Approximate values from a learned model for materials that may not exist:

Calculations on FePdLa (C2) with ML-DFT (r2SCAN) yield a shear modulus of 21.9 GPa.

With ML-DFT (r2SCAN), we obtain for rhombohedral MnCu3Al4 (R-3m, No. 166) a shear modulus of 58 GPa.

Calculations on rhombohedral Al16Fe2Co4Cu3Au8 (R3, No. 146) with ML-DFT (r2SCAN) yield a shear modulus of 67 GPa.

With ML-r²SCAN+rVV10, we obtain for monoclinic Ac6TeSe5 (C2/m, No. 12) a shear modulus of 29.5 GPa.